Machine-learning estimates, not calculations

We ran ML-r2SCAN+rVV10 on the HfTe3(001) [P21/m]/PdSi(101) [Pnma] interface and found that its interfacial work of separation is 0.88 J/m^2.
We ran ML-r2SCAN+rVV10 on R-3m Ti8C5(01-12) on I-4 ZnGa2Te4(100) (remark: this method failed a lab check: work of separation) and found that its interfacial work of separation is 1.61 J/m^2.
When the Ta2N(11-2-1) [P-31m]/Pb(100) [Fm-3m] interface is calculated with ML-r2SCAN+rVV10, the interfacial work of separation is 1.91 J/m^2.
When the NbB(111) [Cmcm]/MoC(10-10) [P-6m2] interface is calculated with ML-r2SCAN+rVV10, the interfacial work of separation is 5.09 J/m^2.
When the LaYO3(001) [Pnma]/ZnGa2O4(110) [Fd-3m] interface is calculated with ML-r2SCAN+rVV10, the interfacial work of separation is 2.21 J/m^2.
When the CuAl2(110) [I4/mcm]/CdS(111)A [F-43m] interface is calculated with ML-r2SCAN+rVV10 (remark: this method failed a lab check: work of separation), the interfacial work of separation is 1.12 J/m^2.
We ran ML-r2SCAN+rVV10 on C2/m TaSb2(001) on P-4m2 AlInAs2(112) [zincblende (110)] (remark: this method failed a lab check: work of separation) and found that its interfacial work of separation is 1.74 J/m^2.
We ran ML-r2SCAN+rVV10 on the BaNbO3(100) [Pm-3m]/PtO2(110) [Pnnm] interface (remark: this method failed a lab check: work of separation) and found that its interfacial work of separation is 3.57 J/m^2.